{"formula": "orthorhombic KZnAgF4", "sg": "Pmmn, No. 59", "case": "(001) surface plane", "xc": "ML-r2SCAN", "ionisation energy [eV]": 5.26}
{"formula": "monoclinic Ba11Al14O32", "sg": "C2/c, No. 15", "xc": "ML-r2SCAN", "bulk modulus [GPa]": 88}